Surrogate-model predictions

Q: What does estimated HSE06 hybrid DFT give for Zr on Hf's site next to interstitial Cr in HfO2 (space group Pca21)?
A: The Eb (Fermi level at the host's own trapped hole's level, isolated defects minus complex) is 0.1 eV.

Q: What does surrogate HSE06 hybrid DFT give for a pair made of a Be dopant on an Al site and a Cl dopant on a N site (Be_Al–Cl_N) in AlN (aluminum nitride)?
A: The Eb ((Be_Al–Cl_N)^+ formed from Be_Al^- + Cl_N^2+, isolated defects minus complex) is 2.26 eV.

Task: estimate the ML-predicted HSE06 hybrid DFT result for a pair made of interstitial Be and interstitial N (Be_i–N_i) in Si.
Answer: Eb (neutral pair from neutral constituents, isolated defects minus complex) 1.74 eV

Task: estimate the ML-HSE06 hybrid DFT result for a pair made of a F dopant on an O site and a Zr dopant on an Al site (F_O–Zr_Al) in theta-Al2O3.
Answer: Eb ((F_O–Zr_Al)^- formed from F_O^- + Zr_Al^0, isolated defects minus complex) 1.67 eV

Task: estimate the ML-HSE06 hybrid DFT result for interstitial F next to interstitial N in wurtzite GaN (space group P63mc).
Answer: Eb (Fermi energy at the conduction band edge, isolated defects minus complex) 0.16 eV

Task: estimate the ML-HSE06 hybrid DFT result for a pair made of a Be dopant on a Si site and a Cl dopant on a C site (Be_Si–Cl_C) in 3C-SiC.
Answer: Eb (Fermi energy at mid-gap, isolated defects minus complex) 4.3 eV

Task: estimate the estimated HSE06 hybrid DFT result for a pair made of a Mo dopant on an In site and interstitial Be (Mo_In–Be_i) in c-In2O3.
Answer: Eb ((Mo_In–Be_i)^2+ formed from Mo_In^+ + Be_i^2+ + e⁻, isolated defects minus complex) -0.38 eV

Q: What does ML-predicted HSE06 hybrid DFT give for Be on In's site next to Mg on Zn's site in InGaZnO4 (space group P2/m) (an ordered alloy)?
A: The Eb (neutral pair from neutral constituents, isolated defects minus complex) is 0.09 eV.

Q: What does ML-HSE06 hybrid DFT give for a pair made of a Ba dopant on a Zr site and a La dopant on a Zr site (Ba_Zr–La_Zr) in monoclinic ZrO2?
A: The Eb ((Ba_Zr–La_Zr)^- formed from Ba_Zr^0 + La_Zr^-, isolated defects minus complex) is 0.48 eV.

Q: What does surrogate HSE06 hybrid DFT give for a pair made of a Li dopant on a Ga site and a Mo dopant on a Ga site (Li_Ga–Mo_Ga) in monoclinic Ga2O3?
A: The Eb (neutral pair from neutral constituents, isolated defects minus complex) is 4.15 eV.

Task: estimate the ML-estimated HSE06 hybrid DFT result for Pt on Ge's site next to Te on Ge's site in diamond-cubic Ge (space group Fd-3m).
Answer: Eb (neutral pair from neutral constituents, isolated defects minus complex) 1.85 eV